Formula; Symmetry; Case; Functional; Result
TlO(OH); Cmc21; (310) surface; ML-r2SCAN+rVV10; ionization potential 6.45 eV
YIr₂PdB; P4/mmm, no. 123; -; ML-r²SCAN; plasma frequency 2.15 eV